Calculated results with some random noise added

With approximate HSE06, we obtain for the Pt_Si-Te_Si complex in silicon a charge-conserving binding energy for Pt_Si(0) + Te_Si(+1) → Pt_Si–Te_Si(+1) of 1.15 eV.